None of the values below was calculated or measured; each is a machine-learned estimate of what the named method would yield. Some random noise has been added.

The pair binding energy (neutral charge states, negative if unbound) for a single O vacancy in wurtzite BeO after capturing a single Li interstitial, according to estimated HSE06, is 2.11 eV.
The predicted incremental binding energy (separate cluster and interstitial minus the combined complex, all neutral) for one Mo atom in an interstitial position added to a vacancy with four P on neighbouring lattice sites in Ge, using estimated HSE06, is about 3.10 eV.
Estimated solute segregation energy (energy with the dopant at its preferred interface site less that with it in the semiconductor) for the P-on-Ge substitution at the interface of amorphous HfO2 on Ge(001) (remark: an idealized interface; a learned potential made the glass) (estimated r2SCAN): -1.3 eV.
The estimated r2SCAN+rVV10 data give the impurity-modified work of separation for Ti(0001) on WC-ended ζ-Fe2N-type W2C(110) with a sheet density of 8.8e14 O atoms per cm² where the two meet (remark: this method has passed no lab check, and failed one on pairs that react) as 3.6 J/m2.
As for a pair of adjacent defects in bulk 2H-WSe2 comprising P at a site normally held by W and a single N atom replacing Se, the neutral complex binding energy with estimated HSE06 comes out at 0.65 eV.
Property: work of separation after relaxation; system: polar orthorhombic hafnia-type ZrO2(110) covered first with 9.0 atoms of O per square nanometre and then with Pd(001) (remark: this method failed a lab check: a work of adhesion's change between two substrates); estimated r2SCAN+rVV10 value: 1.3 J/m².
This section concerns a defect pair in bixbyite In2O3 with one Cr atom in an interstitial position next to one Zn atom in place of a host In atom, whose binding energy (cost of moving the two defects far apart, all species neutral) in estimated HSE06 is about 3.50 eV.
